Rough figures, taken from calculations and perturbed at random

crystal	symmetry	system	theory	remark	result
bixbyite In2O3	-	Ga on In's site next to a vacancy of O	approximate HSE06	-	binding energy when E_F lies at the conduction band's bottom 0.44 eV
4H-SiC	-	substitutional Ge on the Si site immediately neighbouring the F interstitial	approximate HSE06	-	binding energy (positive if they attract) (Ge_Si(0) + F_i(-1) → Ge_Si–F_i(-1)) 0.42 eV
diamond cubic Si	-	substitutional carbon on the silicon sublattice beside substitutional arsenic on the silicon sublattice	approximate HSE06	-	binding energy (positive if they attract) (Fermi level at the conduction band's bottom) 0.34 eV
zinc-blende InP	F-43m	S_P-V_In complex	approximate HSE06	S_P–v_In can rearrange into a lower defect; v_In can rearrange into a lower defect	reaction energy gain for S_P(+1) + v_In(-2) → S_P–v_In(-1) 1.2 eV
InGaZnO4	P2/m	Li substituting for Zn beside F at an O site, an ordered alloy	approximate HSE06	-	binding energy, neutral complex from neutral partners 2.29 eV
wurtzite AlN	P63mc	Si_Al-Si_Al pair	approximate HSE06	-	binding energy (positive if they attract) (Si_Al(-1) + Si_Al(+1) → Si_Al–Si_Al(0)) 1.1 eV
alpha-quartz GeO2	P3121	complex of Al substituting for Ge and Si on the Ge site	approximate HSE06	-	stabilization energy of the pair in Al_Ge(0) + Si_Ge(0) → Al_Ge–Si_Ge(0) 0.1 eV
monoclinic ZrO2	-	interstitial H beside N substituting for O	approximate HSE06	N_O–H_i(+5) may not be converged	binding energy (positive if they attract) (N_O(+4) + H_i(+1) → N_O–H_i(+5)) -0.51 eV
α-Al2O3	-	Cl_O-V_Al complex	approximate HSE06	Cl_O–v_Al can rearrange into a lower defect; v_Al can rearrange into a lower defect	binding energy for Cl_O(+1) + v_Al(-1) → Cl_O–v_Al(0) 3.28 eV
α-quartz SiO2	-	nitrogen on the oxygen site next to a hydrogen atom at an interstitial site	approximate HSE06	-	complex binding energy, N_O(0) + H_i(+1) → N_O–H_i(+1) 1.33 eV
CuAu-I ordered InGaAs2	P-4m2	substitutional Si on the Ga sublattice paired with a H_i interstitial, an ordered alloy	approximate HSE06	Si_Ga–H_i(+2) can rearrange into a lower defect	binding energy of the pair in charge state +2 -0.34 eV
HfZrO4	Pc	N in place of one O atom next to Ti in place of one Hf atom, an ordered alloy	approximate HSE06	-	binding energy (positive if they attract) (N_O(+3) + Ti_Hf(0) → N_O–Ti_Hf(+3)) 1.31 eV
monoclinic HfO2	P21/c	Mg on Hf's site next to Si on Hf's site	approximate HSE06	the host may rearrange around Mg_Hf–Si_Hf(0)	binding energy of the neutral pair 1.23 eV
zinc-blende ZnSe	-	missing Zn atom paired with a H interstitial	approximate HSE06	-	binding energy (positive if they attract) (between neutral defects) 3.22 eV
A-type La2O3	-	Hf_La-Hf_La complex	approximate HSE06	a level of Hf_La(0) may be missing	binding energy (positive if they attract) (between neutral defects) 1.29 eV
rock-salt MgO	-	complex of Na substituting for Mg and N occupying one O site at nearest-neighbour separation	approximate HSE06	N_O–Na_Mg(+4) may not be converged; N_O(+4) may not be converged	stabilization energy of the pair in N_O(+4) + Na_Mg(0) → N_O–Na_Mg(+4) 2.45 eV
wurtzite GaN	-	Al_Ga-V_N complex	approximate HSE06	-	binding energy (positive if they attract) (Al_Ga(0) + v_N(+1) → Al_Ga–v_N(+1)) -0.27 eV
2H-MoS2	P63/mmc	vacancy left by a missing Mo atom immediately neighbouring Se substituting for S	approximate HSE06	-	binding energy (positive if they attract) (between neutral defects) 0.35 eV
β-Ga2O3	-	nearest-neighbor pair of N at an O site and substitutional F on the O sublattice	approximate HSE06	-	equilibrium binding energy at mid-gap 0.08 eV